Calculated results with some random noise added

approximate hybrid DFT (HSE06) predicts that the Ni–N complex (Niᵢ–N_Si) in diamond cubic Si (Fd3̄m) (remark: the host may rearrange around N_Si–Ni_i(-1)) has an association energy (EF at midgap, energy released on pairing) of 0.63 eV.

approximate hybrid DFT (HSE06) gives the vacancy–Y complex (VO–YZr) in monoclinic ZrO₂ (P2₁/c) an association energy (EF at midgap, energy released on pairing) of 0.74 eV.

approximate hybrid DFT (HSE06) gives the Cu–N complex (Cuᵢ–N_O) in alpha-Al₂O₃ (R3̄c) an association energy (neutral pair from neutral constituents, energy released on pairing) of 6.67 eV.

approximate hybrid DFT (HSE06) predicts that the Ta–La complex (TaHf–LaHf) in ZrHfO₄ (Pc) (an ordered alloy) (remark: some electrons of La_Hf–Ta_Hf(-5) may be the host's own; La_Hf–Ta_Hf(-5) may not be converged; some electrons of Ta_Hf(-4) may be the host's own) has an association energy (La_Hf (q = -1) + Ta_Hf (q = -4) -> (La_Hf-Ta_Hf) (q = -5), energy released on pairing) of 0.19 eV.